Estimates, from a fitted model

Columns: ML-estimated highest zone-center phonon frequency [cm^-1]; ML-estimated thermal conductivity λ [W m⁻¹ K⁻¹]; ML-estimated Debye temperature θ_D [K]; ML-estimated hardness H [GPa]
Mn1.92Co0.08PbO4 706 1.96 333 5.6
Ag1 La1 Se6 Ti2 289 0.53 227 2.4
C2 Co3 Fe6 Si8 599 4.98 576 9
C2/m Sr6Re2NiO12 728 1.93 388 8
Na0.3102Ca0.0198V2O5 1042 2.30 431 5.5
Ag5 Cl2 K1 Te2 200 0.233 140 0.51
La2 Mn1 O6 Sr1 670 1.97 386 7.0
Fe2 Ge1 S4 421 2.12 335 2.9
Er2OSe2 420 2.01 252 4.3
Br4 Cs2 Pd1 240 0.79 110 0.60
NdIr0.1Pt0.9 163 13.4 191 3.7
In1 Li2 Mn3 N8 1049 5.8 462 5.3
Al0.37Ga0.63As 372 12.9 351 6.2
Cu0.6Zn0.4Cr2S4 404 3.32 363 5.1
Pm-3m AlB6 1220 106 888 21
SmV3O9 984 2.60 359 5.2
Ti0.6V0.4C0.95 706 26.9 875 33
CeAuSi2 369 9.4 288 5.5
Bi1.8In0.2S3 304 0.69 194 1.3
Mg1 Si1 Tb1 331 11.6 370 5.1
Ga1 H4 Li1 1901 3.40 294 1.3
Ni1 O12 Re7 745 4.89 412 14
Ag1 F1 O2 Sr2 566 2.22 273 3.6
Ge3 Yb1 (Pm-3m, cubic) 221 19.9 287 2.6